Neural-network predictions for known or invented materials (not calculations).

Ta2Sn3Hg2 in P-1 was studied in ML-r2SCAN meta-GGA, where its imaginary part of the interband dielectric function at 0.5 eV equals 62.
Within ML-r2SCAN meta-GGA, CaScRh in No. 74 is found to have an imaginary part of the interband dielectric function at 0.5 eV of 52.
Within ML-r2SCAN meta-GGA, HfV2Sb in No. 63 is found to have an imaginary part of the interband dielectric function at 0.5 eV of 50.
Within ML-r2SCAN meta-GGA, Ag7Cu2 in No. 162 is found to have an imaginary part of the interband dielectric function at 0.5 eV of 23.
La2Pd4Al3P in No. 115 was studied in ML-r2SCAN meta-GGA, where its imaginary part of the interband dielectric function at 0.5 eV equals 78.
Y4Ag3Au in P4/mmm was studied in ML-r2SCAN meta-GGA, where its imaginary part of the interband dielectric function at 0.5 eV equals 72.
Within ML-r2SCAN meta-GGA, Nb6VSn in No. 200 is found to have an imaginary part of the interband dielectric function at 0.5 eV of 117.
Hf2Sc8Al2Ga5Pt in No. 194 was studied in ML-r2SCAN meta-GGA, where its imaginary part of the interband dielectric function at 0.5 eV equals 59.
Ti2GaGeC in No. 11 was studied in ML-r2SCAN meta-GGA, where its imaginary part of the interband dielectric function at 0.5 eV equals 43.
Within ML-r2SCAN meta-GGA, AgPt6Rh in No. 38 is found to have an imaginary part of the interband dielectric function at 0.5 eV of 168.
Within ML-r2SCAN+rVV10, Cu3Sn3Te7Se3 in No. 12 is found to have an imaginary part of the interband dielectric function at 0.5 eV of 17.
F2Nb6Rh in No. 12 was studied in ML-r2SCAN meta-GGA, where its imaginary part of the interband dielectric function at 0.5 eV equals 86.
Within ML-r2SCAN meta-GGA, WPtMg in No. 129 is found to have an imaginary part of the interband dielectric function at 0.5 eV of 33.
Within ML-r2SCAN meta-GGA, Pt2PdSi in Cmcm is found to have an imaginary part of the interband dielectric function at 0.5 eV of 52.
Within ML-r2SCAN meta-GGA, HfPtCu4 in No. 65 is found to have an imaginary part of the interband dielectric function at 0.5 eV of 56.
CuCo in Imma was studied in ML-r2SCAN meta-GGA, where its imaginary part of the interband dielectric function at 0.5 eV equals 52.
Within ML-r2SCAN meta-GGA, HfGeSe in No. 129 is found to have an imaginary part of the interband dielectric function at 0.5 eV of 13.
Within ML-r2SCAN meta-GGA, FeNiSn in F-43m is found to have an imaginary part of the interband dielectric function at 0.5 eV of 18.
Al2Ni4SbTe7 in No. 191 was studied in ML-r2SCAN meta-GGA, where its imaginary part of the interband dielectric function at 0.5 eV equals 41.
Within ML-r2SCAN meta-GGA, Y6ScAlIn in Immm is found to have an imaginary part of the interband dielectric function at 0.5 eV of 58.
Within ML-r2SCAN meta-GGA, Cu3Hg4Ga in P4/mmm is found to have an imaginary part of the interband dielectric function at 0.5 eV of 72.
Within ML-r2SCAN meta-GGA, V8Al4S3N in P-3m1 is found to have an imaginary part of the interband dielectric function at 0.5 eV of 52.
LaCu9Zn3 in C2/m was studied in ML-r2SCAN meta-GGA, where its imaginary part of the interband dielectric function at 0.5 eV equals 134.
Nb3GeS6 in P6322 was studied in ML-r2SCAN meta-GGA, where its imaginary part of the interband dielectric function at 0.5 eV equals 3.9.